# Machine-learning estimates for materials that may not exist (not simulated directly)

| Formula | Space group | System | Method | Remark | Result |
|---|---|---|---|---|---|
| Sr<sub>0.5</sub>Pb<sub>0.5</sub>TiO<sub>3</sub>/Ba<sub>0.5</sub>Sr<sub>0.5</sub>TiO<sub>3</sub> interface, strained to CaTiO<sub>3</sub> (001) | - | - | an ML model of a dielectric-dependent hybrid+SOC | this method failed a lab check | valence band offset ΔE<sub>v</sub> (positive if lower in Ba<sub>0.5</sub>Sr<sub>0.5</sub>TiO<sub>3</sub>) 1.06 eV |
| (110) Na<sub>7</sub>VO<sub>6</sub> surface | No. 134 | - | ML-RPBE | - | E<sub>ad</sub> of H using RPBE -0.83 eV |
| Ba2AcY2ScTe8 | C2/c | (100) surface | ML-r²SCAN+rVV10 | - | surface formation energy 0.53 J m⁻² |
| two-layer Bi<sub>2</sub>Se<sub>2</sub>Te | - | - | ML-r²SCAN+rVV10 | this method failed a lab check | ideal work of separation 0.292 J m⁻² |
| trigonal TiSe<sub>2</sub>(0001) with a cubic ScPt<sub>3</sub>(100) overlayer | - | - | ML-r²SCAN+rVV10 | this method failed a lab check | work of separation W<sub>sep</sub> 1.54 J m⁻² |
| BaLuAgTeS<sub>2</sub> | No. 11 | at T = 300 K | ML-r²SCAN+rVV10 | - | phonon thermal conductivity of the isotopically pure crystal 1.63 W m⁻¹ K⁻¹ |
| CsMg(CO<sub>3</sub>)F | No. 65 | - | ML-r²SCAN | without LO-TO splitting | maximum zone-center phonon frequency (no LO-TO splitting) 1534 1/cm |
| W2O3 | Ia-3 | (111) surface | ML-r²SCAN+U | - | ionization energy 4.68 eV |
| Li2Rh2US6 | C2/m | - | ML-r²SCAN | - | E<sub>f</sub> -1.18 eV per atom |
| monolayer PbI2 on Ni(111) | - | - | ML-r²SCAN+rVV10 | - | unrelaxed W<sub>sep</sub> 0.59 J m⁻² |
| LaThP<sub>2</sub> | No. 123 | - | ML-r²SCAN | - | electrical resistivity at 300 K 17.8 μΩ-cm |
| 1L-GaS on a V(110) electrode | - | - | ML-r²SCAN+rVV10 | - | unrelaxed W<sub>sep</sub> 4.53 J m⁻² |
| AuCr/a-ZrO<sub>2</sub> interface | - | - | ML-r²SCAN | a learned potential made the glass; this method failed a lab check | effective work function 4.28 eV |
| Si<sub>3</sub>N<sub>4</sub> (silicon nitride) | No. 74 | (011) surface, from the bulk band edges | ML-HSE | - | ionization energy 7.27 eV |
| In<sub>0.625</sub>Al<sub>0.25</sub>Ga<sub>0.125</sub>As/In<sub>0.8125</sub>Al<sub>0.1875</sub>As<sub>0.25</sub>P<sub>0.75</sub> interface, strained to InAs (110) | - | - | ML-HSE06+SOC | this method failed a lab check | valence band offset ΔE<sub>v</sub> (positive if lower in In<sub>0.8125</sub>Al<sub>0.1875</sub>As<sub>0.25</sub>P<sub>0.75</sub>) 0.20 eV |
| Os(0001) on C(110) (diamond structure) | - | - | ML-r²SCAN+rVV10 with HSE06 band edges | - | n-type barrier height 4.18 eV |